Neither calculated nor measured, every value below is a machine-learned model's estimate of what the named method would find. Some random noise has been added.

The ML-estimated HSE06 defect binding energy (pair and separate parts all uncharged, positive means bound) for a complex of C on the O sublattice and the Au interstitial at nearest-neighbour separation in rhombohedral LaAlO3 is 2.0 eV.
In ML-estimated HSE06, the defect-pair binding energy (all species neutral, positive for attraction) associated with a vacancy on the O sublattice immediately neighbouring Ge substituting for Zn in wurtzite ZnO is 1.1 eV.
The ML-estimated HSE06 number for the binding energy (energy released when two neutral defects form a neutral pair) of the nearest-neighbour pair of Sc substituting for In and one Sc atom in place of a host In atom in InP is 0.4 eV.
For the pairing energy (isolated neutral defects minus neutral pair, positive if bound) of a complex of substitutional Si on the B site and P on the B sublattice at nearest-neighbour separation in cubic BN, ML-estimated HSE06 yields about 1.3 eV.
Modelling an adsorbed Cr atom adjacent to Fe substituting for W in monolayer WS2 with ML-estimated HSE06, one finds that the pair dissociation energy (energy needed to split the neutral pair into isolated neutral defects) is 3.93 eV.
ML-estimated HSE06 | Cr on the Sr sublattice directly beside the Na-on-Sr substitution in SrTiO3 (remark: all defects neutral) | defect-pair binding energy | 3.1 eV
As for interstitial C with a single Hf vacancy as its nearest neighbour in monoclinic HfO2, the binding energy (cost of moving the two defects far apart, all species neutral) with ML-estimated HSE06 comes out at 7.9 eV.
ML-estimated HSE06 | a complex of Na on a host lattice site and substitutional F on the C site at nearest-neighbour separation in diamond (remark: all defects neutral) | binding energy | 7.3 eV
The ML-estimated HSE06 number for the defect binding energy (pair and separate parts all uncharged, positive means bound) of Sb substituting for O as a nearest neighbour of a single H atom replacing O in TiO2 (I41/amd) is -0.52 eV.
We report the ML-estimated HSE06 binding energy (separated minus paired, all defects neutral) for Al at an interstitial site in the first coordination shell of substitutional Re on the Zn site in InGaZnO4 as -0.9 eV.
Going by ML-estimated HSE06, the pairwise binding energy for β-Ga2O3 with substitutional Ba on the Ga site sitting right next to the F-on-O substitution (remark: all defects neutral) should be 4.3 eV.
